ML estimates for possibly hypothetical materials:

- CsBiMnSe3 (space group No. 63): ML-r²SCAN+rVV10 phonon free energy Fph(100 K) 10.6 meV per atom
- barium cuprate (space group No. 63), neutral vacant Cu site, Cu-rich: ML-r2SCAN change in net magnetisation 1.01 Bohr magnetons
- SrGa2Ge12Rh6 (space group No. 190): ML-r2SCAN ε2 at 0.75 eV excluding the intraband (Drude) term 32.6
- K6InGaSb2As2 (space group No. 2): ML-r²SCAN+rVV10 shifted to the HSE06 gap long-wavelength refractive index 2.68
- NH4In4I5 (space group No. 38): ML-r²SCAN+rVV10 splitting of the top two valence bands 0.179 eV
- InZr2(PO4)3 (space group No. 167): ML-r²SCAN shifted to the HSE06 gap predicted offset of the absorption onset above the band gap 0.036 eV
- CsNd2CuS4 (space group No. 63): ML-DD-r²SCANH (remark: 4f levels left out) minimum direct energy gap less the fundamental gap with the dielectric-dependent hybrid DD-r²SCANH 0.048 eV
- AgNiPO4 (space group No. 82), at 300 K: ML-r2SCAN lattice thermal diffusivity αL 0.91 mm²/s
- YSCl (space group P21/c): ML-HSE06 predicted Eg^dir 4.01 eV
- Zr8ScTi2Al11 (space group No. 123): ML-r2SCAN total solar absorptance of an opaque surface 42.7 %
- RbSr2RuO5 (space group No. 71): ML-r²SCAN shifted to the HSE06 gap n (E ∥ c, λ = 589 nm) 2.28
- KTl2AlF6 (space group No. 166): ML-r2SCAN me*[001] 0.81 m_0
- Er2NiAs2 (space group P63/mmc): ML-r2SCAN (remark: 4f moments left out) largest atom-resolved magnetic moment 0.136 Bohr magnetons
- Ba2IrGa7 (space group No. 115): ML-r2SCAN R(450 nm) 54.6 %
- Ag2Rh2SeS3 (space group No. 166): ML-r2SCAN frequency ω of the strongest infrared-active mode 311 cm-1
- C12H14O4Ga (space group No. 9): ML-HSE06 predicted SOC-corrected band gap 4.97 eV
- Ni5OCl8 (space group P-1): ML-r²SCANh magnetic moment 0.001 μB per atom
- Sr6V3Si2Pd6Pt3 (space group No. 38): ML-r2SCAN figure of merit ρ0λ 39.2 ×10⁻¹⁶ Ω m²
- lithium hexafluoroantimonate (space group No. 225): ML-HSE06 refractive index n 1.362
- Sc10VC5S4N2 (space group No. 166): ML-r2SCAN elastic constant C13 75 GPa
- ScNbCo2Sb2 (space group No. 31): ML-r2SCAN me*[001] 1.35 m_0
- MgFeCoNiC (space group No. 187): ML-r2SCAN R(650 nm) 53.1 %
- AgLaO2 (space group Pma2), at 300 K: ML-r2SCAN median relaxation time τ of the heat carriers 7.9 ps
- Cu4Si3 (space group No. 38): ML-r2SCAN R(650 nm) 67.9 %
- Ag4Zn (space group No. 71): ML-r2SCAN volume-specific absorption cross-section σ_abs/V of a small sphere in H₂O (700–1350 nm) 0.668 μm²/μm³
- Zr2TiMnNbCu (space group No. 164): ML-r2SCAN atomization energy per atom 5.02 eV per atom
- YbPb (space group P4/mmm), (001) surface: ML-r2SCAN average surface stress (fxx + fyy)/2 (positive in tension) -0.14 N/m
- Zn10SnMo (space group No. 193): ML-r2SCAN ε2 at 1 eV excluding the intraband (Drude) term 50.5
- C4H12ClSi (space group P42/m): ML-r²SCAN+rVV10 mh* (DOS) 11.9 m_0
- Sc4NiRu2Sn (space group No. 166): ML-r2SCAN real part of the relative permittivity at 633 nm 2.2
- Nd4Al7InAs7P (space group P1): ML-r2SCAN unscreened Drude plasma energy 2.31 eV
- Fm-3m AgCl(111) on Fd-3m ZnRh2O4(111): ML-r²SCAN+rVV10 minimum atom–atom distance between film and substrate 2.20 Å